Estimates for ideal, clean interfaces

Crystal	Theory	Remark	Interfacial work of separation [J m-2]
Pm-3m TmTl(110) on R-3m NaLuS2(10-14)	ML-r2SCAN+rVV10	this method failed a lab check: work of separation	1.09